{"compound": "La2CoPb2Br11", "space_group": "P-42m", "method": "ML-hybrid DFT (HSE06)", "predicted energy band gap [eV]": 3.5}
{"compound": "Li5 Na1 Se6 Zn3", "space_group": "P31m, No. 157", "method": "ML-DFT (r2SCAN)", "remark": "without LO-TO splitting", "highest phonon wavenumber at q = 0 (without LO–TO splitting) [1/cm]": 399}
{"compound": "HfZr3Ti9Pb6O32", "space_group": "P-62m", "method": "ML-DFT (r2SCAN)", "G [GPa]": 54}
{"compound": "1L-WS2 covered by a-P2Si2O9", "method": "ML-r2SCAN with hybrid band edges", "remark": "a learned potential made the glass; this method failed a lab check", "CBO (P2Si2O9 relative to WS2) [eV]": 2.6}
{"compound": "Ga3AsSe3", "space_group": "Cm", "system": "at 300 K", "method": "ML-r2SCAN+rVV10", "lattice contribution to thermal conductivity in the isotopically pure limit [W m⁻¹ K⁻¹]": 8}
{"compound": "amorphous Si75Al19B6 oxynitride with 50% N", "method": "ML-r2SCAN+rVV10", "remark": "a learned potential made the glass", "mass density [g/cm3]": 2.8}
{"compound": "V3Pd on AlGaSb2(110)", "method": "ML-r2SCAN with HSE06 band edges", "remark": "this method failed a lab check", "electron injection barrier [eV]": 0.4}
{"compound": "BaPSe3 in bilayer form", "method": "ML-r2SCAN+rVV10", "remark": "this method failed a lab check", "energy per unit area required to separate the layers [J m-2]": 0.25}
{"compound": "(100) Cd1 Mg2 Te4 Zn1 surface", "space_group": "I-42m, No. 121", "method": "ML-r2SCAN+rVV10", "ionisation energy [eV]": 5.8}
{"compound": "non-crystalline TeS (atomic ratio Te:S = 37:63)", "method": "an ML model of a learned potential", "mass density [g/cm3]": 3.8}
{"compound": "Al7 Ni2", "space_group": "P2, No. 3", "method": "ML-r2SCAN, quasi-harmonic to first order", "α_V/3 at 300 K (r2SCAN) [ppm/°C]": 13}
{"compound": "Tb2Ti2O5S2", "space_group": "I4/mmm", "system": "Mg on Tb's site", "method": "ML-r2SCAN with HSE06 band edges", "remark": "further charges may be stable; 4f levels left out", "(-1/0) defect level above the top of the valence band [eV]": 0.1}
{"compound": "Al2 Cu1 La3 O1", "space_group": "Fd-3m, No. 227", "system": "point defect Vac_La (q = 0), lanthanum chemical potential at its upper limit", "method": "ML-DFT (r2SCAN)", "formation energy [eV]": 2.0}
{"compound": "(11-20) Bi1 Cd2 Sb1 Zn1 surface", "space_group": "R3m, No. 160", "method": "ML-RPBE", "DFT (RPBE) adsorption energy for O* [eV]": 0.8}
{"compound": "MgPdO2", "space_group": "I4122", "method": "ML-r2SCAN+U", "predicted energy band gap [eV]": 1.5}
{"compound": "a-Al2O3/largely disordered AuTi interface", "method": "ML-DFT (r2SCAN)", "remark": "a learned potential made the glass; this method failed a lab check", "effective work function of the metal on the dielectric [eV]": 4.0}
{"compound": "Na8Y10N2S17", "space_group": "Cm", "method": "ML-DFT (r2SCAN)", "optical dielectric constant calculated with r2SCAN": 5.0}
{"compound": "junction between AlSb0.6875As0.3125 and MgSe, strained to InP0.8125Sb0.1875 (001)", "method": "ML-HSE06+SOC", "remark": "this method failed a lab check", "valence band offset E_v(AlAs0.3125Sb0.6875) − E_v(MgSe) [eV]": 2.1}
{"compound": "BeCd3Al4Sb4S4", "space_group": "R3m", "method": "ML-r2SCAN+rVV10", "B_0 [GPa]": 58}
{"compound": "As2 S1 Sr4", "space_group": "Fd-3m, No. 227", "method": "ML-r2SCAN and r2SCAN+rVV10", "optical dielectric constant": 4.9}
{"compound": "La2 O1 S2", "space_group": "P4/nmm, No. 129", "system": "migration of the O vacancy, ion charge: -2, path: the easiest", "method": "ML-r2SCAN+rVV10 on a learned potential's paths", "activation barrier for hopping [eV]": 1.2}
{"compound": "junction between AlSb0.6875As0.3125 and Ge0.40625Si0.59375, strained to Ge (001)", "method": "ML-HSE06+SOC", "remark": "this method failed a lab check", "valence band offset E_v(AlAs0.3125Sb0.6875) − E_v(Si0.59375Ge0.40625) [eV]": 0.2}
{"compound": "junction between AlP0.5625As0.4375 and Hg0.4375Zn0.125Mg0.4375S0.75Te0.25, strained to In0.25Ga0.75As (110)", "method": "ML-HSE06+SOC", "remark": "this method failed a lab check", "valence band offset E_v(AlAs0.4375P0.5625) − E_v(Hg0.4375Zn0.125Mg0.4375S0.75Te0.25) [eV]": 0.1}
{"compound": "TaSi2 (tantalum disilicide)", "space_group": "P6222, No. 180", "system": "migration of the Si vacancy, path: the easiest", "method": "ML-r2SCAN on a learned potential's paths", "activation barrier for hopping [eV]": 0.5}
{"compound": "Ag1 Ga2 Pd1 Sc3 Sr1 Zn10", "space_group": "Cmmm, No. 65", "method": "ML-DFT (r2SCAN)", "plasma energy [eV]": 3.6}
{"compound": "YIr/β-Ga2O3(100) stack", "method": "ML-DFT (r2SCAN)", "interface energy E_int [J m-2]": -2.9}
{"compound": "junction between In0.625Ga0.375As0.0625P0.9375 and In0.4375Al0.3125Ga0.25P, strained to Ge (110)", "method": "ML-HSE06+SOC", "remark": "this method failed a lab check", "valence band offset E_v(In0.625Ga0.375As0.0625P0.9375) − E_v(In0.4375Al0.3125Ga0.25P) [eV]": 0.3}
{"compound": "O3 V1 Zn1", "space_group": "P-1, No. 2", "method": "ML-hybrid DFT (HSE06)", "predicted energy band gap [eV]": 2.7}
{"compound": "Ca2 Cu3 Mg1 Sn4", "space_group": "Pmm2, No. 25", "method": "ML-DFT (r2SCAN)", "G [GPa]": 27}
{"compound": "non-crystalline SiBP (atomic ratio Si:B:P = 57:13:30, density 2.233 g/cm³)", "method": "ML-r2SCAN+rVV10", "remark": "a learned potential made the glass", "Young's modulus (Y) [GPa]": 105}
{"compound": "amorphous Ta54Si32Pb14 oxide", "method": "ML-r2SCAN with HSE06's shift", "remark": "a learned potential made the glass; this method failed a lab check", "predicted Tauc gap energy E_T [eV]": 4.7}
{"compound": "Bi1 Br8 Nb1", "space_group": "Cmcm, No. 63", "method": "an ML model of an optimally tuned hybrid with spin-orbit coupling", "predicted energy band gap [eV]": 2.7}